ML-r2SCAN+rVV10 predicts that Y6SiTe3S2 (space group C2/m, no. 12) has an interband ε2 at 1.25 eV of 6. ML-r2SCAN meta-GGA predicts that Nb3Cr2In (space group P4/mmm, no. 123) has an interband ε2 at 1.25 eV of 36. ML-r2SCAN meta-GGA predicts that Sr2Ni3PtSb4 (space group P-4m2, no. 115) has an interband ε2 at 1.25 eV of 19. ML-r2SCAN meta-GGA gives ScHf2Fe3 (space group P3, no. 143) an interband ε2 at 1.25 eV of 27. ML-r2SCAN meta-GGA gives Mg3Co2P2 (space group Cmcm, no. 63) an interband ε2 at 1.25 eV of 19. ML-r2SCAN meta-GGA gives Sr2Rh2Cu3 (space group C2/m, no. 12) an interband ε2 at 1.25 eV of 24. ML-r2SCAN meta-GGA gives Ba2Pt4AlGe3 (space group P-4m2, no. 115) an interband ε2 at 1.25 eV of 24. ML-r2SCAN meta-GGA gives Ca2MnRh3 (space group R-3m, no. 166) an interband ε2 at 1.25 eV of 38. ML-r2SCAN+rVV10 gives La2Y2TePAuS (space group I4/mmm, no. 139) an interband ε2 at 1.25 eV of 11. ML-r2SCAN meta-GGA gives Ir2Rh5Ga (space group I4mm, no. 107) an interband ε2 at 1.25 eV of 69. ML-r2SCAN meta-GGA gives Cu5Sn4Sb2 (space group P-3m1) an interband ε2 at 1.25 eV of 44. ML-r2SCAN meta-GGA predicts that Nb6NiIn (space group Pm-3, no. 200) has an interband ε2 at 1.25 eV of 53. ML-r2SCAN meta-GGA gives Co2YIn (space group P4/mmm, no. 123) an interband ε2 at 1.25 eV of 26. ML-r2SCAN meta-GGA predicts that V5GaP (space group P4/mmm, no. 123) has an interband ε2 at 1.25 eV of 37. ML-r2SCAN meta-GGA predicts that WNiIr2 (space group Pmmn, no. 59) has an interband ε2 at 1.25 eV of 38. ML-r2SCAN meta-GGA predicts that CrNiRh (space group Imm2, no. 44) has an interband ε2 at 1.25 eV of 55. ML-r2SCAN meta-GGA predicts that Zn10Ag2SbPd12C (space group Amm2, no. 38) has an interband ε2 at 1.25 eV of 27. ML-r2SCAN meta-GGA predicts that CaPd2Ge (space group Pnma, no. 62) has an interband ε2 at 1.25 eV of 19. ML-r2SCAN meta-GGA gives Li4Zr3Ni4Ge3C2 (space group C2/m, no. 12) an interband ε2 at 1.25 eV of 21. ML-r2SCAN+U gives Ta3Mn2Al4O18 (space group P42/mnm, no. 136) an interband ε2 at 1.25 eV of 0.7. ML-r2SCAN meta-GGA gives Ti2Ta2Rh (space group I4/mmm, no. 139) an interband ε2 at 1.25 eV of 40. ML-r2SCAN meta-GGA gives Y12Hf18Tc5Pt15Au10 (space group R-3m) an interband ε2 at 1.25 eV of 28. ML-r2SCAN meta-GGA gives Sc2TiMg9 (space group R-3m) an interband ε2 at 1.25 eV of 29. ML-r2SCAN meta-GGA gives Sn2Pd9Au4Se9 (space group P4/mmm, no. 123) an interband ε2 at 1.25 eV of 23.